Estimates, from a fitted model

For each compound: ML-estimated band gap E_g [eV]; ML-estimated bulk modulus B [GPa]; ML-estimated highest Raman-active frequency [cm⁻¹]; ML-estimated shear modulus G [GPa]
Rb2Ce(VO4)2: 2.17 44.6 901 21.5
SrCrAgSe3: 0.96 52 247 24.9
BaSmGaO4: 4.86 117 696 59
Nb2H15N6Cl7: 3.37 14.8 2920 9.1
BaLi4As2: 1.51 34.9 398 29.6
Nb2AgPO0.5Se9.5: 1.27 26.1 579 13.1
KH6C2Se2NO4: 3.82 15.2 3244 7.6
HoFe0.16Cr0.84O3: 2.48 199 708 98
PbSbO2Br0.05I0.95: 2.50 38.2 551 19.2
TaCd3AgSe6: 1.52 34.6 265 13.8
tetragonal Ba0.009Sr0.291Ca0.3MoPb0.4O4 [I41/a, tetragonal]: 3.63 74 887 31.8
Al2Si0.6Ti0.4O5: 4.41 165 1051 91
KCdSb: 0.33 25.2 152 14.0
Li0.5Ge0.85W0.15Pb1.75S4: 1.89 32.4 477 16.2
Li0.8Ag0.2AlSe2: 3.32 41.0 434 18.5
cubic CaOs0.36Te0.24Se0.35O0.05 [Fm-3m, cubic]: 0.93 60 303 29.4
MgGePSb: 1.42 59 371 25.1
CsAl7Se2S9: 3.72 27.4 551 16.6
K8.55Cu0.45BiAs4Se16: 1.32 16.3 309 7.9
cubic Sc0.7Tm0.3PdSb [F-43m, cubic]: 0.19 102 222 48.3
orthorhombic V0.9Mn0.1IrAs [Pnma, orthorhombic]: 0.21 187 342 77
In0.45Ga0.55N: 1.92 161 692 83
TiCo0.52Ni0.48O3: 2.26 179 727 76
Sm4GaAsS9: 2.30 64 402 30.9
tetragonal FeNaSe2 [P-42c, tetragonal]: 0.79 26.0 276 9.9
SbTeNi0.05Rh0.95: 0.41 118 234 64
AlSF7: 6.79 13.2 877 10.7
CuZnMgSe3: 1.93 58 299 20.6
Ir6Ce3.2Al28.8S21: 1.00 97 454 46.7
KDy2Ta3S2O15: 4.08 78 1125 41.0
tetragonal RbB3 [I-4m2, tetragonal]: 2.01 70 1339 54
Pr0.02La1.98Br3N: 3.72 40.0 398 18.8